Estimated by a model fitted to DFT

At the ML-HSE06 level, vanadium diffusing interstitially in cubic Ge [Fd-3m, cubic] (diamond-cubic, net charge 0) shows a migration barrier of 0.95 eV. At the estimated r2SCAN level, Nb diffusing interstitially in rhombohedral AlLaO3 [R-3c, rhombohedral] (rhombohedral, net charge +5) shows a migration barrier of 3.57 eV.